Surrogate-model predictions

Calculations on the Ni interstitial neighboring an I substitutional on O (Ni_i–I_O) in m-HfO2 with ML-HSE (remark: shallow levels aren't counted) yield a (-2/-3) defect level above the top of the valence band of 5.59 eV.